# Machine-learning estimates (not calculations)

Q: What does ML-r²SCAN+U give for a neutral V_Ca center in CaO9Sn4 (P2/c, No. 13) (Ca-rich)?
A: The E_f is 11.19 eV.

Task: estimate the ML-r²SCAN+rVV10 result for a neutral V_Ag center in Ag3PSe4 (Pmn21, No. 31) (Ag-rich).
Answer: E_f 0.34 eV

Task: estimate the ML-r²SCAN+rVV10 result for a neutral V_As center in AsRaRb (P63/mmc, No. 194) (As-rich).
Answer: E_f 3.23 eV

Task: estimate the ML-r²SCAN+rVV10 result for a neutral V_C center in C16H19NO3 (P-1, No. 2) (C-rich).
Answer: E_f 0.23 eV

Task: estimate the ML-r²SCAN+rVV10 result for a neutral V_N center in Mg2MnN3 (Cmc21, No. 36) (N-rich).
Answer: E_f 1.74 eV

Q: What does ML-r²SCAN give for a neutral Ca vacancy in Sr11Ca (P4/mmm) (Ca-rich)?
A: The E_f is 0.76 eV.

Task: estimate the ML-r²SCAN result for a neutral V_Tm center in AsF2O2Tm (P-4m2, No. 115) (Tm-rich).
Answer: E_f 12.61 eV

Task: estimate the ML-r²SCAN result for a neutral O vacancy in La2ZnO4 (Cmce) (O-rich).
Answer: E_f 4.84 eV

Q: What does ML-r²SCAN+rVV10 give for a neutral V_Bi center in BiSe3 (R-3m, No. 166) (Bi-rich)?
A: The E_f is 1.84 eV.

Q: What does ML-r²SCAN give for a neutral V_N center in BH34C26N3 (Pc, No. 7) (N-rich)?
A: The E_f is 2.00 eV.

Task: estimate the ML-r²SCAN result for a neutral V_O center in As4Ba2Fe2OTi2 (I4/mmm, No. 139) (O-rich).
Answer: E_f 5.44 eV

Task: estimate the ML-r²SCAN+rVV10 result for a neutral V_Te center in AgInTe4Zn2 (I-42m, No. 121) (Te-rich).
Answer: E_f 2.41 eV